Learned estimates of DFT results for possibly hypothetical materials:

* Cr(110)–orthorhombic perovskite-type NaTaO$_{3}$(001) interface: ML-r2SCAN+rVV10 with HSE06 band edges electron Schottky barrier 0.02 eV